Machine-learning estimates (not first-principles results):

La3SbO7 [P-1], neutral La vacancy, La-rich by ML-r2SCAN -> formation energy 12.68 eV
HgLiPS4 [I-4], neutral point defect V_Hg, Hg-rich by ML-r2SCAN+rVV10 -> formation energy 2.51 eV
Ba9Ta10O30 [P-1], neutral Ta vacancy, Ta-rich by ML-r2SCAN -> formation energy 0.81 eV
ZrNa2Se3 [C2/m], neutral point defect V_Se, Se-rich by ML-r2SCAN+rVV10 -> formation energy 4.18 eV
Au2Zr [I4/mmm], neutral point defect V_Zr, Zr-rich by ML-r2SCAN -> formation energy 2.14 eV
cadmium telluride (CdTe) [I4/mmm], neutral point defect V_Cd, Cd-rich by ML-r2SCAN -> formation energy 1.44 eV
Co2Ta4N [Fd-3m], neutral point defect V_N, N-rich by ML-r2SCAN -> formation energy 3.86 eV
lanthanum scandate (LaScO3) [P3121], neutral point defect V_O, O-rich by ML-r2SCAN -> formation energy 6.83 eV
silver ferrite (AgFeO2) [P63/mmc], neutral point defect V_Ag, Ag-rich by ML-r2SCAN -> formation energy 1.13 eV
Th8Nb21Fe3Rh24 [P1], neutral Nb vacancy, Nb-rich by ML-r2SCAN -> formation energy 1.25 eV
Bi3Sr3Ba4KTe3 [P21/m], neutral point defect V_Te, Te-rich by ML-r2SCAN+rVV10 -> formation energy 4.59 eV
scandium oxyorthosilicate (Sc2SiO5) [P-1], neutral point defect V_Si, Si-rich by ML-r2SCAN -> formation energy 13.11 eV
Os2Hf2La3SrO12 [P1], neutral point defect V_O, O-rich by ML-r2SCAN -> formation energy 4.99 eV
Rh4Al4Cu6YLaO24 [P2/m], neutral point defect V_Cu, Cu-rich by ML-r2SCAN -> formation energy 3.34 eV
AgKS2O7 [P-1], neutral point defect V_O, O-rich by ML-r2SCAN+U -> formation energy 2.06 eV
Mn6C2N [P-31m], neutral Mn vacancy, Mn-rich by ML-r2SCAN -> formation energy 1.60 eV